ML lead iodide contacted by hafnium (0001) | ML-r2SCAN+rVV10 with HSE06 band edges (remark: this method failed a lab check) | n-SBH: 1.18 eV
ML zirconium diselenide contacted by tantalum diselenide | ML-r2SCAN+rVV10 with HSE06 band edges (remark: this method failed a lab check) | n-SBH: 0.64 eV
ML MoSSe (S side down) contacted by indium (001) | ML-r2SCAN+rVV10 with HSE06 band edges (remark: this method failed a lab check) | n-SBH: 0.26 eV
ML tin diselenide contacted by Td-WTe2 | ML-r2SCAN+rVV10 with HSE06 band edges (remark: this method failed a lab check) | n-SBH: 0.21 eV